Within ML-r²SCAN, spinel Lu2CdSe4 is found to have an ion-clamped dielectric constant (r²SCAN) of 6.58.
Within ML-HSE, Ba5NbN5 in Pbcm is found to have an electronic dielectric constant of 5.90.
HCl in #141 was studied in ML-HSE, where its electronic dielectric constant equals 2.46.
Within ML-HSE, Sr2PuRuO6 in #14 is found to have an electronic dielectric constant of 6.01.
Within ML-r2SCAN and r2SCAN+rVV10, CaHgZn2S4 in #121 is found to have an electronic dielectric constant of 5.49.
AgCuGa2S2Se2 in #5 was studied in ML-r²SCAN, where its ion-clamped dielectric constant (r²SCAN) equals 7.74.
NdGaO3 in Pnma was studied in ML-r2SCAN and HSE06, where its electronic dielectric constant equals 4.20.
Sr4Mn8In2Au3S19 in #72 was studied in ML-r²SCAN, where its ion-clamped dielectric constant (r²SCAN) equals 6.74.
AgScF4 in #88 was studied in ML-r²SCAN, where its ion-clamped dielectric constant (r²SCAN) equals 2.78.
Ca3Ti2Sn5Te4Au6 in C2/c was studied in ML-r²SCAN, where its ion-clamped dielectric constant (r²SCAN) equals 21.3.
Within ML-HSE, MgGa2Cl8 in C2/c is found to have an electronic dielectric constant of 2.69.
Within ML-r2SCAN and r2SCAN+rVV10, Mg2SeBr2 in #166 is found to have an electronic dielectric constant of 4.04.
Sr6AlMo3O14 in #5 was studied in ML-HSE, where its electronic dielectric constant equals 5.36.
Within ML-r2SCAN+U and HSE06, LuGa3BiAu3O12 in #41 is found to have an electronic dielectric constant of 5.08.
ScCdGa3F14 in #148 was studied in ML-HSE, where its electronic dielectric constant equals 2.10.
Ba4Ga2Te3As5 in #62 was studied in ML-r²SCAN, where its ion-clamped dielectric constant (r²SCAN) equals 9.4.